# Approximate values from a learned model for real and hypothetical materials (not calculations)

When a (011) slab of platinum monoboride (PtB) in No. 62 is calculated with an ML model of the study of adsorption in HSE06+D4 (starting from r²SCAN's structures), the energy of adsorption of hydrogen from D4-corrected HSE06 is -0.8 eV.
When amorphous S11As6Se77Te6 is calculated with ML-HSE06 (remark: a learned potential made the glass), the estimated energy gap excluding band tails is 2.1 eV.
When Bi2SeS2 in R-3m is calculated with ML-r²SCAN+rVV10, the static ε_r is 66.
We ran ML-r²SCAN+rVV10 on bilayer Cr3MoSe8 (remark: this method failed a lab check) and found that its work of separation W_sep is 0.38 J/m².
We ran ML-r2SCAN on La4Rh3Si in Pmm2 and found that its unscreened plasma frequency is 2.9 eV.
We ran ML-r²SCAN with HSE06's shift on amorphous Ge6Se57Bi37 (remark: a learned potential made the glass; this method failed a lab check) and found that its estimated Tauc gap is 1.4 eV.
We ran ML-r2SCAN on Y5Si3 on GaN(10-10) and found that its specific interface energy γ_i is 0.0 J/m².
When a (132) slab of Mg₆Hg₆TeSe₁₁ in No. 43 is calculated with ML-r²SCAN+rVV10, the VBM depth below vacuum is 5.9 eV.
When Co₂Si(100)/GaPO₄(101̄2), fit 3 is calculated with ML-r²SCAN+rVV10 (remark: this method failed a lab check), the W_sep is 2.1 J/m².
When amorphous 57.8ZrO₂·31.1HfO₂·11.1Y₂O₃ is calculated with ML-r²SCAN+rVV10 (remark: a learned potential made the glass), the ρ is 6.6 g cm⁻³.
We ran ML-r2SCAN on amorphous Sb66La34 oxide (remark: a learned potential made the glass) and found that its estimated bandgap with tail states is 3.0 eV.
When KCd₄ScTe₆ in No. 164 is calculated with ML-r2SCAN, the formation enthalpy is -0.8 eV atom⁻¹.